ML-DFT-r2SCAN gives HfO$_{2}$ with a crystalline Tc overlayer, interfacial oxygen 2 nm⁻² (remark: a learned potential made the glass) an unrelaxed W$_{sep}$ of 2.22 J m-2.

ML-DFT-PBEsol predicts that the (11$\bar{2}$8) face of barium aluminum germanide BaAlGe (P6$_{3}$/mmc) has a workfunction of 3.06 eV.

ML-DFT-r2SCAN gives SrZnOSe (I222) an effective mass (holes) of 0.83 m_e.

ML-r²SCAN, quasi-harmonic to first order predicts that Zr$_{12}$InPbSi$_{4}$C$_{6}$ (P$\bar{6}$) has an α$_{V}$/3 at 300 K (r2SCAN) of 7.2 10⁻⁶/K.

ML-DFT-HSE06 gives the (120) face of high-temperature La$_{2}$WO$_{6}$ (from the bulk band edges) a VBM depth below vacuum of 7.04 eV.

ML-HSE06 with spin–orbit coupling predicts that the interface of In$_{x}$Ga$_{1-x}$As (x = 0.1875) with In$_{x}$Al$_{1-x}$As (x = 0.875) on GaAs(001) (remark: this method failed a lab check) has a conduction band offset of In$_{0.875}$Al$_{0.125}$As with respect to In$_{0.1875}$Ga$_{0.8125}$As of -0.22 eV.

ML-r²SCANh gives Sc$_{2}$Te$_{4}$S$_{11}$ (P2$_{1}$/c) (remark: without LO-TO splitting) a highest Γ-point phonon frequency of 409 1/cm.

ML-r²SCAN+rVV10 gives Cr2Ge3O12 (C2) an effective mass (holes) of 7.2 m_e.

ML-r²SCAN+rVV10 with HSE06 band edges predicts that the RuS$_{2}$(100)/MgBe$_{2}$N$_{2}$(0001) heterointerface has a valence band offset of RuS$_{2}$ with respect to MgBe$_{2}$N$_{2}$ of -0.56 eV.

ML-r²SCAN with HSE06 band edges gives interstitial Li in BeB2C2 (P-3m1) (in the growth that favours it most) (remark: further charges may be stable) a formation energy with the Fermi level at midgap of 1.04 eV.

ML-DFT-r2SCAN predicts that Zr2Mn4Al3Re2MoOs (Ama2) has an estimated band gap of 0.00 eV.

ML-r²SCAN+rVV10 predicts that the (11$\bar{2}$0) face of ordered CdTe$_{0.75}$S$_{0.25}$ (R3m) has a VBM depth below vacuum of 5.64 eV.

ML-r²SCAN+rVV10 predicts that monolayer ZrS2 on Hf(0001) has an unrelaxed work of adhesion of 3.24 J m-2.

ML-DFT-r2SCAN predicts that ScNbFeN (P4mm) has an estimated band gap of 0.00 eV.

ML-DFT-HSE06 predicts that S vacancy in LuCu3S3 (R-3) (remark: further charges may be stable) has an acceptor ionization energy (-/0) of 2.00 eV.

ML-r²SCAN+rVV10 predicts that the palladium thorium sulfide Pd$_{2}$ThS$_{4}$ (I4$_{1}$/a) (for T = 300 K) has a lattice thermal conductivity κ$_{pure}$ of isotopically pure material of 5.3 W/m-K.

ML-r²SCAN+rVV10 gives Na(110) deposited on TaSb$_{2}$(20$\bar{1}$) (remark: this method failed a lab check) a work of separation of 1.29 J m-2.

ML-r²SCAN+U predicts that NbV$_{2}$SbO$_{10}$ (P2$_{1}$/c) (remark: without LO-TO splitting) has a highest Γ-point phonon frequency of 1056 1/cm.

ML-DFT-r2SCAN gives Mg15V8Cr3Cu9O36 (P3) an estimated band gap of 0.06 eV.

ML-HSE06 on a learned potential's paths gives Ga vacancy hopping in K2AgGaF6 (Fm-3m) (ion charge: 1, path: the easiest) a migration barrier of 1.49 eV.

ML-r²SCAN with HSE06's shift predicts that amorphous Si59P22B19 oxide (remark: a learned potential made the glass; this method failed a lab check) has an estimated Tauc gap energy E$_{T}$ of 7.87 eV.

ML-r²SCAN+rVV10 predicts that ZrSi(111) deposited on Ta(110) (remark: this method failed a lab check) has a work of separation of 4.06 J m-2.

ML-DFT-r2SCAN gives Co2S3Se (Pm) a Drude plasma energy ħΩ_p of 2.98 eV.

ML-DFT-r2SCAN predicts that MoPd2Au (P4/mmm) has a G of 71 GPa.